Crystal; Space group; Theory; E_surf [J m⁻²]
(011) Ga2Se5 surface; P2_12_12, No. 18; ML-r2SCAN; 0.17